GaSb covered by a-GaO₁.₂₉N₀.₁₄ by ML-r2SCAN with hybrid band edges (remark: a learned potential made the glass; this method failed a lab check) => electron tunneling barrier 0.0 eV
GaN covered by a-Ge₀.₉Hf₀.₁O₁.₂₂N₀.₅₂ by ML-r2SCAN with hybrid band edges (remark: a learned potential made the glass; this method failed a lab check) => electron tunneling barrier 0.8 eV
GaAs covered by a-Ge₀.₈In₀.₂O₁.₉ by ML-r2SCAN with hybrid band edges (remark: a learned potential made the glass; this method failed a lab check) => electron tunneling barrier 0.1 eV
Si covered by a-Si₀.₅Ti₀.₅O₁.₇₁N₀.₁₉ by ML-r2SCAN with hybrid band edges (remark: a learned potential made the glass; this method failed a lab check) => electron tunneling barrier 0.7 eV
amorphous Lu0.7Sn0.3O1.65 on 4H-SiC by ML-r2SCAN with hybrid band edges (remark: a learned potential made the glass; this method failed a lab check) => electron tunneling barrier -0.7 eV
4H-SiC covered by a-Tb₀.₆La₀.₄O₁.₅ by ML-r2SCAN with hybrid band edges (remark: a learned potential made the glass; this method failed a lab check; 4f levels left out) => electron tunneling barrier -0.1 eV
4H-SiC covered by a-BNO₄ by ML-r2SCAN with hybrid band edges (remark: a learned potential made the glass; this method failed a lab check) => electron tunneling barrier 2.3 eV
amorphous La0.9Sc0.1O1.5 on 4H-SiC by ML-r2SCAN with hybrid band edges (remark: a learned potential made the glass; this method failed a lab check) => electron tunneling barrier 0.1 eV
4H-SiC covered by a-Ca₀.₆Si₀.₄O₁.₄ by ML-r2SCAN with hybrid band edges (remark: a learned potential made the glass; this method failed a lab check) => electron tunneling barrier 1.0 eV
amorphous Zn0.7La0.3O0.84N0.21 on Si by ML-r2SCAN with hybrid band edges (remark: a learned potential made the glass; this method failed a lab check) => electron tunneling barrier 0.1 eV
1L WSe₂ covered by a-Al₀.₅Hf₀.₅O₁.₅N₀.₁₇ by ML-r2SCAN with hybrid band edges (remark: a learned potential made the glass; this method failed a lab check) => electron tunneling barrier 1.5 eV
4H-SiC covered by a-Lu₀.₇Ge₀.₃O₁.₆₅ by ML-r2SCAN with hybrid band edges (remark: a learned potential made the glass; this method failed a lab check) => electron tunneling barrier 0.2 eV
InAs covered by a-Al₀.₅Y₀.₅O₁.₀₉N₀.₂₇ by ML-r2SCAN with hybrid band edges (remark: a learned potential made the glass; this method failed a lab check) => electron tunneling barrier 3.1 eV
amorphous Zn0.6La0.4O1.2 on GaN by ML-r2SCAN with hybrid band edges (remark: a learned potential made the glass; this method failed a lab check) => electron tunneling barrier 0.5 eV
GaN covered by a-Sn₀.₉Mg₀.₁O₁.₉ by ML-r2SCAN with hybrid band edges (remark: a learned potential made the glass; this method failed a lab check) => electron tunneling barrier -1.1 eV
amorphous Ga2Hf2O7 on monolayer WS2 by ML-r2SCAN with hybrid band edges (remark: a learned potential made the glass; this method failed a lab check) => electron tunneling barrier 1.0 eV
amorphous Si0.6Sn0.4O2 on InGaAs2 by ML-r2SCAN with hybrid band edges (remark: a learned potential made the glass; this method failed a lab check) => electron tunneling barrier 1.6 eV
Ga₂AsSb covered by a-Ta₀.₆Al₀.₄O₂.₁ by ML-r2SCAN with hybrid band edges (remark: a learned potential made the glass; this method failed a lab check) => electron tunneling barrier 2.0 eV
GaN covered by a-SmPO₄ by ML-r2SCAN with hybrid band edges (remark: a learned potential made the glass; this method failed a lab check; 4f levels left out) => electron tunneling barrier 3.4 eV
Ge covered by a-Ta₀.₆Al₀.₄O₂.₁ by ML-r2SCAN with hybrid band edges (remark: a learned potential made the glass; this method failed a lab check) => electron tunneling barrier 2.1 eV
GaN covered by a-Nd₀.₆B₀.₄O₁.₀₉N₀.₂₇ by ML-r2SCAN with hybrid band edges (remark: a learned potential made the glass; this method failed a lab check; 4f levels left out) => electron tunneling barrier 1.9 eV
amorphous La0.6Zn0.4O1.3 on Ga2AsP by ML-r2SCAN with hybrid band edges (remark: a learned potential made the glass; this method failed a lab check) => electron tunneling barrier 0.9 eV
GaN covered by a-Al₀.₈Ho₀.₂O₁.₅ by ML-r2SCAN with hybrid band edges (remark: a learned potential made the glass; this method failed a lab check; 4f levels left out) => electron tunneling barrier 2.3 eV
GaN covered by a-Hf₀.₈Ti₀.₂O₁.₄₅N₀.₃₆ by ML-r2SCAN with hybrid band edges (remark: a learned potential made the glass; this method failed a lab check) => electron tunneling barrier 0.9 eV